Values estimated by a neural network for possibly hypothetical materials.

We ran ML-r2SCAN on a stack with a mixed oxide of praseodymium (50%) and thallium (50%) between amorphous SiO2 and amorphous HfO2 (remark: a learned potential made the glass; this method failed a lab check; the HfO2 is largely crystalline) and found that its threshold voltage shift ΔVth is -0.89 V.